Machine-learning estimates, not calculations

sapphire (Al2O3), complex formed by tin incorporated on the aluminum sublattice and nitrogen incorporated on the oxygen sublattice by ML-estimated HSE06 → binding energy (positive if they attract) (N_O(+1) + Sn_Al(+1) → N_O–Sn_Al(+2)) -0.09 eV
zinc-blende GaAs, complex formed by an interstitial lithium atom and an interstitial lithium atom by ML-HSE06 → binding energy (positive if they attract) (Li_i(+1) + Li_i(+1) + 2 e⁻ → Li_i–Li_i(0)) -0.12 eV
monoclinic ordered Hf0.5Zr0.5O2 (space group Pc), complex formed by an interstitial manganese atom and zinc incorporated on the zirconium sublattice, ordered mixed crystal by ML-predicted HSE06 → binding energy (positive if they attract) (Zn_Zr(-2) + Mn_i(+4) → Zn_Zr–Mn_i(+2)) 2.89 eV
wurtzite GaN (space group P63mc), interstitial Be next to interstitial Ga by surrogate HSE06 → binding energy (positive if they attract) (Be_i(+2) + Ga_i(+1) + e⁻ → Be_i–Ga_i(+2)) 0.09 eV